compound & space group & case & functional & remark & result \\
\hline
crystalline Tc3Bi on amorphous ZrO2 & - & - & ML-r2SCAN & a learned potential made the glass; this method failed a lab check & effective work function (EWF) 4.26 eV \\
a-SiC:H (47 at.% Si, 38 at.% C and 15 at.% H, mass density 2.632 g cm⁻³) & - & - & ML-r2SCAN+rVV10 & a learned potential made the glass & formation energy E_f 0.12 eV/atom \\
InTiBr6 & P-1 & - & ML-HSE06 & - & ε∞ 4.03 \\
PdRu2Al9 & P6/mmm & Pd vacancy (V_{Pd}) diffusion, path: the easiest & ML-r2SCAN on a learned potential's paths & - & barrier height for migration 2.19 eV \\
Dy2Y2Sc12Pd & Im-3m & neutral Sc vacancy, Sc-rich growth conditions & ML-r2SCAN & - & E_f 1.21 eV \\
NbN on a c-BN(110) substrate & - & - & ML-r2SCAN & - & interface energy 2.69 J/m^2 \\
ordered Al0.5In0.5Se & R3m & - & ML-HSE06 & - & ε∞ 7.13 \\
Ba6RhPd2 & Pnnm & Rh_{i} diffusion, path: the easiest & ML-r2SCAN on a learned potential's paths & - & barrier height for migration 0.62 eV \\
MgBeSn2As4 & I-4 & Be-site Al & ML-DD-RSH-CAM & further charges may be stable & (+/0) donor level above the valence band 1.35 eV \\
GeSe2 & I-42d & Se-site N, in the growth limit that most favours this defect & ML-r2SCAN+rVV10 with HSE06 band edges & further charges may be stable & energy of defect formation with the Fermi level at the gap centre 2.30 eV \\
GeSnS3 & P-31m & Ge_Sn–Sn_Ge double antisite, charge: 0 & ML-r2SCAN+rVV10 & - & energy cost of swapping two nearby atoms 1.07 eV \\
ordered K0.25Rb0.75Na2UCl6 & C2/m & - & ML-r2SCAN+rVV10 & - & estimated band gap 1.03 eV \\